Estimates, from a fitted model

# ML-estimated direct band gap [eV]; ML-estimated Debye θ [K]
Cs2NaBiBr5.5I0.5, 3.32 131
GeSe0.9S0.1, 1.24 225
Tb0.9In1.1S3, 2.22 274
ZrZnO2, 2.85 430
ZnTiN2, 3.41 509
Er2SiCl2, 1.14 229
In3BN4, 2.01 460
NaHoI4, 3.62 117
Ge6S, 0.91 300
Ag2SiS3, 2.91 221
LiAlS2, 4.91 420
In2HgO4, 2.16 296
Y6Ti3Fe2P2O23, 3.00 519
RbLaSI2, 3.74 134
SnCeO3, 2.35 347
NiGa2Se4, 1.17 215
CsZnSbS4, 3.05 179
CeMnO3, 1.38 429
Ba0.5Sr0.5Ti0.995Mn0.005O3, 3.65 459
Cs2LiBi(IBr2)2, 2.99 124
Ni(GaP)3, 1.24 405
KCeS4, 1.95 251
NdZrFeSe5, 0.76 241
SnClN, 3.50 260
La2SnS5, 1.27 298
HGe3P3, 2.08 319
Cu0.75Mg0.25O, 1.79 457
CsKS, 3.64 163
Rb2Ge2Pd (P-3m1), 1.36 164
Li3LuRu2O9, 1.11 437
K2PdN2, 1.87 266
NdWN3, 2.09 401